ML estimates for real and hypothetical materials

Calculations on Tb3Cu2Ga2 intermetallic (Pbcm, #57) with ML-r2SCAN yield a plasma frequency of 1.93 eV.

Calculations on AlZnCu6Au intermetallic (C2, #5) with ML-r2SCAN yield a plasma frequency of 6.94 eV.

Calculations on V2CrIrN (P4/mmm) with ML-r2SCAN yield a bulk modulus of 241 GPa.

Calculations on monoclinic CuAl(001) grown on tetragonal Cu2HgSiTe4(001) with ML-r²SCAN+rVV10 (remark: this method failed a lab check) yield a work of separation of 1.33 J/m².

With an ML model of the study of adsorption in HSE06+D4 (starting from r²SCAN+rVV10's structures), we obtain for the (101) face of La2Ir3Sb4 (lanthanum iridium antimonide) (Pnma, #62) an adsorption energy of O by HSE06+D4 of -0.44 eV.

Calculations on Sr3BiAlO6 (strontium bismuth aluminum oxide) (P1, #1) with ML-HSE06, on the structure from r²SCAN yield an electronic permittivity in HSE06 of 3.73.

With ML-r2SCAN, we obtain for Cd3TeSe2 (Imm2, #44) a mean electron mass of 0.095 electron masses.

With an ML model of a dielectric-dependent hybrid with spin–orbit coupling, we obtain for La0.5Bi0.5Al0.75Sc0.25O3/KTa0.25Sb0.75O3 on YInO3(001) (remark: this method failed a lab check) an electron barrier from the first layer into the second of -2.08 eV.

Calculations on Ta18CrMo8W2 intermetallic (I4/m, #87) with ML-r2SCAN yield a bulk modulus of 228 GPa.

Calculations on indium at the cadmium position in ordered Hg0.25Cd0.75Te (P-43m, #215) with ML-DD-RSH-CAM (remark: further charges may be stable) yield a transition level above valence band (+1/0) of 1.42 eV.

With ML-HSE06, we obtain for (SiO2)0.75(Sc2O3)0.19(TiO2)0.06 glass (remark: a learned potential made the glass) a predicted gap with tail states of 5.06 eV.

With ML-r²SCAN and r²SCAN+rVV10, we obtain for ordered Al0.875Ga0.125P (F-43m, #216) an electronic permittivity of 7.64.